# Predictions of a model fitted to DFT for materials that may not exist

With ML-r²SCAN, we obtain for non-crystalline Si-Ta-Al-O-N (cation ratio Si:Ta:Al = 70:22:8, N/(N+O) = 0.17) (remark: a learned potential made the glass) a per-atom formation energy of -2.54 eV atom⁻¹. Calculations on metaboric acid [P3m1, no. 156] with ML-r2SCAN+rVV10 yield a hole mass of 2.51 m0. With ML-r²SCAN, we obtain for BeY6S5 [Fmmm, no. 69] a resistivity ρ at 300 K of 33.4 μΩ-cm. With ML-r2SCAN with HSE06's shift, we obtain for non-crystalline Ga–Te–Se (14 at.% Ga, 70 at.% Te and 16 at.% Se) (remark: a learned potential made the glass; this method failed a lab check) an estimated Tauc optical gap of 0.64 eV. With ML-r2SCAN+rVV10, we obtain for LiCoMo2H3Pt2 [Cm, no. 8] a shear elastic modulus of 82 GPa. With ML-r2SCAN with HSE06 band edges, we obtain for Li on the Zn site in ZnMgS2 [P-4m2, no. 115] (remark: further charges may be stable) an acceptor ionization energy (0/-) of 0.78 eV. Calculations on the (01-18) face of Zr5Ga2N3 [R-3m, no. 166] with ML-r²SCAN yield a work function of 3.15 eV. Calculations on migration of the Fe interstitial in CuFeLa2C [P4/mmm, no. 123] (path: the easiest) with ML-r2SCAN on a learned potential's paths yield a migration energy of 0.76 eV. Calculations on the (0001) surface of Pd2Nb5W2As6 [P3m1] with an ML model of the study of adsorption in HSE06 (starting from r2SCAN's structures) yield an E_ad of S using HSE06 of -0.46 eV. With ML-r²SCAN, we obtain for CoFeCaC2 [I-4m2, no. 119] a compression modulus of 136 GPa. With ML-r2SCAN+rVV10, we obtain for non-crystalline ZnBiBaOx (Zn:Bi:Ba = 73:20:7) (remark: a learned potential made the glass) a mass density ρ_m of 6.42 g/cc. With ML-RPBE, we obtain for the (0001) face of In2Pd3Se2 [P321, no. 150] an E_ad of H using RPBE of 0.07 eV.